Sb/c-BN(001) interface / ML-r2SCAN with HSE06 band edges (remark: this method failed a lab check) / Φ_Bn 3.1 eV
AgBF4 (#62) / ML-r²SCAN / electronic dielectric constant 2.2
CaSi on c-BN(110) / ML-r2SCAN with HSE06 band edges (remark: this method failed a lab check) / Φ_Bn 1.8 eV
Sr2ScFe2CoSi4 (110) (#26) / ML-r²SCAN / surface energy 1.2 J/m2
body-centered tetragonal In, dilute La impurity / ML-r²SCAN / solution energy relative to the elemental solute -1.9 eV
amorphous Si65Y19Ta16 oxynitride with 30% N / an ML model of a learned potential / mass density ρ_m 4.1 g/cm³
CdAl4As4S (#160), neutral Al vacancy defect (Vac_Al), Al-rich conditions / ML-r2SCAN+rVV10 / E_form 4.7 eV
MgHfCo2Al (#12) / ML-HSE06 / estimated energy band gap 0.0 eV
Cd0.1875Mg0.8125S0.5Te0.5/Al0.375Ga0.625Sb on InAs(001) / ML-HSE06 + spin-orbit coupling (remark: this method failed a lab check) / electron barrier from Cd0.1875Mg0.8125S0.5Te0.5 into Al0.375Ga0.625Sb 0.1 eV
Sc3Ti2Al4Zn4W4 (P-3m1) / ML-r²SCAN / E_form -0.2 eV/atom
amorphous Si65Y20Al15 oxynitride with 30% N / ML-HSE06 (remark: a learned potential made the glass) / estimated E_g including tail states 4.6 eV
PbZrS3 (#62) / ML-r2SCAN+rVV10 / mean κ_lat at room temperature with no phonon–isotope scattering (r2SCAN phonon BTE) 1.4 W/mK
Ti3V (#194) / ML-r²SCAN / mean linear CTE at room temperature 8 ×10⁻⁶ K⁻¹
YOF (#14), H at an interstitial site (H_i), at the allowed chemical potentials that minimize its formation energy / ML-r2SCAN with HSE06 band edges (remark: further charges may be stable) / E_form (E_F at midgap) 1.5 eV
VB/AlGaN2(0001) interface / ML-r2SCAN with HSE06 band edges (remark: this method failed a lab check) / Φ_Bn 1.4 eV
AlAs/Zn0.75Cd0.25S on GaP(001) / ML-HSE06 + spin-orbit coupling (remark: this method failed a lab check) / electron barrier from AlAs into Zn0.75Cd0.25S 0.1 eV
Al3W on amorphous ZrO2 / ML-r²SCAN (remark: a learned potential made the glass) / unrelaxed W_sep 2.0 J/m2
YSiO3F (10-10) (#190) / ML-r²SCAN / ionisation energy 6.8 eV
V(110) on top of BeAl2O4(101) / ML-r2SCAN+rVV10 with HSE06 band edges / Φ_Bn 3.8 eV
Cu2SiS3 (010) (#43) / ML-r²SCAN / ionisation energy 5.3 eV
Ni3Al (#221) / ML-r²SCAN / mean linear CTE at room temperature 11 ×10⁻⁶ K⁻¹
LaFeSn (104) (#129) / ML-r²SCAN / surface energy 0.9 J/m2
ScAgF4 (C2/c), Ag vacancy / ML-r2SCAN with HSE06 band edges (remark: further charges may be stable) / transition level ε(0/1-) measured from the VBM 1.6 eV
LiSrVO4 (Cmcm), at 300 K / ML-r²SCAN / κ_L (isotopically pure) 4 W/mK
ScRhCu2 (#28) / ML-r²SCAN / Drude plasma energy ħΩ_p 3.9 eV
Rb6TiSiF14 (P-43n) / ML-r²SCAN / rigidity modulus 10 GPa
LaZn2GaO5 (#1) / ML-r²SCAN / estimated energy band gap 2.2 eV
Pd3Tl2SeS (#160) / ML-PBEsol / rigidity modulus 18 GPa
La0.6Ca0.4O1.3/GaN insulator-semiconductor interface / ML-r2SCAN with hybrid band edges (remark: a learned potential made the glass; this method failed a lab check) / ΔE_c (barrier for electrons) 1.5 eV
La3In/ZnTe(001) interface / ML-r2SCAN with HSE06 band edges (remark: this method failed a lab check) / Φ_Bn 0.5 eV
Li2At·2H2O (#65) / ML-HSE06 / estimated energy band gap 3.9 eV
Y4Fe8Pd15Pt5 (#2) / ML-r²SCAN / estimated energy band gap 0.0 eV